Machine-learning estimates (not first-principles results)

Q: What does ML-r2SCAN give for orthorhombic HgRhIr₂ [#40]?
A: The speed of longitudinal sound waves is 4.15 km/s.

Q: What does ML-r2SCAN give for orthorhombic Yb₃Cr₃Ni₆Sn₂Sb₁₉ [#57]?
A: The speed of longitudinal sound waves is 4.03 km/s.

Q: What does ML-r2SCAN give for hexagonal Hf₃Zr₃CoMg₂ [#189]?
A: The speed of longitudinal sound waves is 4.32 km/s.

Q: What does ML-r2SCAN give for hexagonal SnMn₃B₂ [#181]?
A: The speed of longitudinal sound waves is 5.93 km/s.

Q: What does ML-r2SCAN give for CaPt3O2 [P6/mmm]?
A: The speed of longitudinal sound waves is 4.61 km/s.

Task: estimate the ML-r2SCAN+rVV10 result for tetragonal Y₃In₃Cu₂Se₃S₇ [#129].
Answer: speed of longitudinal sound waves 4.61 km/s

Task: estimate the ML-r2SCAN result for orthorhombic YZrFe₂Ni₂Pd₂ [#59].
Answer: speed of longitudinal sound waves 5.00 km/s

Task: estimate the ML-r2SCAN result for tetragonal ScPd₅In [#123].
Answer: speed of longitudinal sound waves 4.57 km/s

Task: estimate the ML-r2SCAN result for Zr9TiW2C12 [R3].
Answer: speed of longitudinal sound waves 8.01 km/s

Q: What does ML-r2SCAN+rVV10 give for monoclinic K₂NaTl₆InCl₁₀ [#11]?
A: The speed of longitudinal sound waves is 2.56 km/s.

Task: estimate the ML-r2SCAN result for trigonal Ba₂CaRuSb₃ [#156].
Answer: speed of longitudinal sound waves 3.46 km/s

Q: What does ML-r2SCAN give for hexagonal KSmO₂ [#194]?
A: The speed of longitudinal sound waves is 5.21 km/s.

Task: estimate the ML-r2SCAN result for AlNbO4 [Pnc2].
Answer: speed of longitudinal sound waves 8.01 km/s

Q: What does ML-r2SCAN give for rhombohedral Pd₂ScF [#160]?
A: The speed of longitudinal sound waves is 4.48 km/s.

Task: estimate the ML-r2SCAN+rVV10 result for monoclinic Sr₃Si₂P₄ [#15].
Answer: speed of longitudinal sound waves 5.59 km/s

Task: estimate the ML-r2SCAN result for tetragonal NpIr₄Ge₃ [#139].
Answer: speed of longitudinal sound waves 4.45 km/s